Output of a DFT surrogate for known or invented materials

Crystal & Symmetry & Case & Theory & Remark & Result \\
\hline
AgZn$_2$AlSe$_4$ & I-42m, no. 121 & Ag–Zn antisite pair, charge: 0 & ML-r2SCAN meta-GGA & - & E$_f$ (close antisite pair) 0.36 eV \\
InTiO3 & P-3 & - & ML-r2SCAN+U+rVV10 & - & bulk modulus B$_0$ 107 GPa \\
ScVPt$_6$ & Fm-3m, no. 225 & - & ML-DFT (PBEsol) & - & electrical resistivity at 300 K 19.8 μΩ·cm \\
Al$_4$SnSb$_2$Se & C2/m, no. 12 & - & ML-r2SCAN meta-GGA & - & ΔE$_f$ -0.24 eV/atom \\
C$_{20}$H$_{28}$N$_8$Na$_2$FO$_6$ & P-1, no. 2 & - & ML-r2SCAN+rVV10 & - & estimated band gap 2.49 eV \\
Mo$_3$Ni(111) slab & Pm-3n, no. 223 & - & ML-RPBE & - & adsorption energy of atomic hydrogen at the GGA-RPBE level -0.71 eV \\
a-SiO$_2$-Ta$_2$O$_5$-Ga$_2$O$_3$ (molar ratio 71.8:24.4:3.8) & - & - & ML-r2SCAN+rVV10 & a learned potential made the glass & dens. 4.38 g/cm3 \\
BaGaSnH & P3m1 & C on Sn's site & ML-r2SCAN with HSE06 band edges & further charges may be stable & (+1/0) donor level above the valence band 0.05 eV \\
Ga(010)/single-layer Sb$_2$Te$_3$ junction & - & - & ML-r2SCAN+rVV10 & - & energy per unit area to separate the interface into unrelaxed slabs 0.78 J/m^2 \\
ScBO3 & Pnma & - & ML-r2SCAN+U & without LO-TO splitting & highest-frequency Γ mode without LO–TO splitting 1327 cm^-1 \\
YMg4ScZnHgS8 & I-42m & Mg on Sc's site, in the growth that favours it most & ML-r2SCAN with HSE06 band edges & further charges may be stable & formation energy ΔE$_f$ with the Fermi level at the center of the bandgap -0.07 eV \\
monoclinic B$_2$CuS$_6$U$_2$ & C2/m, #12 & - & ML-HSE06 hybrid DFT & - & estimated band gap 0.67 eV \\
a-Sb$_{72}$Te$_{12}$As$_{11}$Al$_5$ & - & - & ML-r2SCAN with HSE06's shift & a learned potential made the glass; this method failed a lab check & estimated Tauc gap 0.27 eV \\
Gd$_3$IrGa$_3$ & Cmcm, no. 63 & - & ML-r2SCAN+rVV10 & - & shear modulus of elasticity 39.2 GPa \\
Ag$_2$Fe$_2$Sb$_2$O$_7$ & P-3m1, no. 164 & - & ML-r2SCAN meta-GGA & - & m$_h$* 5.0 m_e \\
CuSiO$_3$ & R-3, no. 148 & Cu–Si antisite pair, charge: 0 & ML-r2SCAN meta-GGA & - & E$_f$ (close antisite pair) 4.57 eV \\
Zn$_4$H$_6$N$_{12}$Te(100) slab & I-43m, no. 217 & - & ML-r2SCAN meta-GGA & - & E$_{surf}$ 0.53 J/m^2 \\
HgCdTe$_2$(100) [zincblende (110)]/tetragonal GeO$_2$(100) heterojunction, lattice match 2 & - & - & ML-r2SCAN+rVV10 with HSE06 band edges & - & valence band offset ΔE$_v$ (positive if lower in the substrate) 3.51 eV \\
ZnSiAsP & I2$_1$2$_1$2$_1$, no. 24 & Li on the Zn site & ML-DD-RSH-CAM & further charges may be stable & (0/-1) acceptor level above the valence band 0.02 eV \\
Pd(111) on Sn-ended Zr2SnC(0001) (211 MAX structure) & - & - & ML-r2SCAN+rVV10 & this method failed a lab check & work of interfacial separation per unit area 3.68 J/m^2 \\
Nb(110)/single-layer α-In$_2$Se$_3$ (octahedral In down) junction & - & - & ML-r2SCAN+rVV10 with HSE06 band edges & this method failed a lab check & electron barrier height 0.37 eV \\
GeNb$_2$O$_5$ & P1, no. 1 & neutral Nb vacancy, Nb-rich chemical potentials & ML-r2SCAN meta-GGA & - & formation enthalpy 3.25 eV \\
Y2ScO3(OH)Se & Pmmn & - & ML-HSE06 hybrid DFT & - & estimated band gap 3.01 eV \\
TiTa3C4 & Pmmn & (001) surface & ML-r2SCAN meta-GGA & - & E$_{vac}$ − E$_F$ 3.55 eV \\